Surrogate-model predictions

Ag (100) covered by PdCoO2 (01-12) by surrogate r²SCAN+rVV10 -> work of separation 1.64 J/m²
In2Ge2O7 (111) covered by Li (100) by surrogate r²SCAN+rVV10 (remark: this method failed a lab check: work of separation) -> work of separation 2.82 J/m²
Ba3P2O8 (0001) covered by tetragonal MoO2 (101) by surrogate r²SCAN+rVV10 (remark: this method failed a lab check: work of separation) -> work of separation 0.6 J/m²
ScSe (100) covered by ScB12 (100) by surrogate r²SCAN+rVV10 -> work of separation 2.03 J/m²
Im-3m Ta(110) on P21/m ZrTe3(10-1) by surrogate r²SCAN+rVV10 -> work of separation 2.44 J/m²
LaGaO3 (001) covered by HfGe2 (001) by surrogate r²SCAN+rVV10 (remark: this method failed a lab check: work of separation) -> work of separation 1.3 J/m²
B (10-11) covered by TiGe2 (010) by surrogate r²SCAN+rVV10 (remark: this method failed a lab check: work of separation) -> work of separation 3.31 J/m²
P63/mmc Ti2AlN(0001) on C2/m In2Ge2O7(110) by surrogate r²SCAN+rVV10 (remark: this method failed a lab check: work of separation) -> work of separation 4.25 J/m²
Y (0001) coating on BeAl2O4 (101) by surrogate r²SCAN+rVV10 (remark: this method failed a lab check: a work of adhesion's change between two substrates) -> work of separation 2.16 J/m²
Im-3m Na(110) on P42/mnm TiO2(110) by surrogate r²SCAN+rVV10 (remark: this method failed a lab check: work of separation) -> work of separation 1.47 J/m²
HfO2 (010) (Pbca) covered by Ti5Si3 (10-10) by surrogate r²SCAN+rVV10 (remark: this method failed a lab check: work of separation) -> work of separation 2.69 J/m²
P63/mmc SrIn2P2(10-10) on P4/nmm LaCuOSe(100) by surrogate r²SCAN+rVV10 -> work of separation 0.59 J/m²
BeSiN2 (010) covered by Si2CN4 (100) by surrogate r²SCAN+rVV10 -> work of separation 2.45 J/m²
PtGe (011) covered by SrRuO3 (010) by surrogate r²SCAN+rVV10 -> work of separation 1.68 J/m²
Ba (110) coating on BeAl2O4 (100) by surrogate r²SCAN+rVV10 (remark: this method failed a lab check: a work of adhesion's change between two substrates) -> work of separation 2.03 J/m²
BiI3 (0001) covered by ScPt3 (100) by surrogate r²SCAN+rVV10 (remark: this method failed a lab check: work of separation) -> work of separation 0.9 J/m²
Sb2Te3 (0001) covered by CaCrO4 (101) by surrogate r²SCAN+rVV10 -> work of separation 0.28 J/m²
Pm-3n Nb3Au(100) on Fm-3m Ni(100) by surrogate r²SCAN+rVV10 -> work of separation 4.19 J/m²
Pm-3m YPt3(110) on Pm-3m TbZn(110) by surrogate r²SCAN+rVV10 -> work of separation 4.2 J/m²
Pm-3n Nb3Au(111) on Fm-3m PrN(100) by surrogate r²SCAN+rVV10 (remark: this method failed a lab check: work of separation) -> work of separation 2.51 J/m²
Ca2SiO4 (100) covered by NiGe (101) by surrogate r²SCAN+rVV10 (remark: this method failed a lab check: work of separation) -> work of separation 0.76 J/m²
Te (10-10) covered by Cu2CdSnTe4 (103) by surrogate r²SCAN+rVV10 -> work of separation 0.3 J/m²
Ba2ZnSb2 (011) covered by HfMo2 (110) by surrogate r²SCAN+rVV10 (remark: this method failed a lab check: work of separation) -> work of separation 2.06 J/m²
Pa-3 MgSe2(110) on Fd-3m C(110) by surrogate r²SCAN+rVV10 -> work of separation 1.88 J/m²
BaTe3 (001) covered by Mo (110) by surrogate r²SCAN+rVV10 (remark: this method failed a lab check: work of separation) -> work of separation 2.38 J/m²
Pnma MoO3(100) on F-43m GaN(110) by surrogate r²SCAN+rVV10 -> work of separation 0.44 J/m²
Sc (0001) coating on TaN-terminated ε-TaN-type TaN (11−21) by surrogate r²SCAN+rVV10 (remark: this method has passed no lab check, and failed one on pairs that react) -> work of separation 3.82 J/m²
OsSb2 (101) covered by InSb (100) by surrogate r²SCAN+rVV10 -> work of separation 1.49 J/m²
P-4m2 AlGaAs2(100) [zincblende (110)] on I-42m Cu2CdSnS4(001) by surrogate r²SCAN+rVV10 -> work of separation 0.54 J/m²
Ti (0001) coating on Sn-terminated SrSnO3 (010) by surrogate r²SCAN+rVV10 (remark: this method failed a lab check: a work of adhesion's change between two substrates) -> work of separation 5.43 J/m²
I4/mcm Mo5Si3(110) on R-3m PtTe(0001) by surrogate r²SCAN+rVV10 -> work of separation 1.85 J/m²
Fm-3m SrS(100) on I-42d AgInTe2(001) by surrogate r²SCAN+rVV10 -> work of separation 0.31 J/m²